Estimates from a network trained on simulations (not simulated directly)

When LaNdSc2O6 in P-1 is calculated with ML-r2SCAN, the rigidity modulus is 74 GPa.

We ran ML-r2SCAN on LiSiNi2AgPd8 in Pmma and found that its bulk modulus B0 is 158 GPa.

When Ba3CaPb2O6 in P-3m1 is calculated with ML-r2SCAN, the electron band mass is 0.73 m_e.

When Ca3In2N4 in C2/c is calculated with ML-HSE06, the predicted band gap is 2.00 eV.

We ran ML-r2SCAN on Vac_{Ge}⁰ in Y4MnGe2As6Ru4Au3 in P3m1 (Ge-rich) and found that its energy of formation is 1.62 eV.

When Li on Mg's site in Mg3BN3 in P63/mmc is calculated with ML-HSE06 (remark: further charges may be stable), the E(0/-) - E_VBM is 0.75 eV.

When the (100) SrAl2Si2 surface in P4_2nm is calculated with ML-r2SCAN, the E_vac − EF is 3.64 eV.

When the AlSb/In0.625Ga0.375As0.125P0.875 heterojunction, coherently strained to (110)-oriented InAs is calculated with ML-HSE06 with spin–orbit coupling (remark: this method failed a lab check), the valence band offset Ev(AlSb) − Ev(In0.625Ga0.375As0.125P0.875) is 0.36 eV.

When AlGaN2(000-1) with an InP3 overlayer is calculated with ML-r²SCAN with HSE06 band edges (remark: this method failed a lab check), the n-type Schottky barrier is 1.49 eV.

We ran ML-HSE06 with spin–orbit coupling on the InxAl1−xSb (x = 0.375)/In0.1875Al0.6875Ga0.125Sb heterojunction, coherently strained to (110)-oriented In0.5Al0.5Sb (remark: this method failed a lab check) and found that its valence band offset Ev(In0.375Al0.625Sb) − Ev(In0.1875Al0.6875Ga0.125Sb) is -0.01 eV.

When Ca2MgF6 in P4_2/mnm is calculated with ML-HSE06, the predicted band gap is 9.15 eV.

We ran ML-r2SCAN on the (201) Ir4C3O surface in Cmmm and found that its E_vac − EF is 5.37 eV.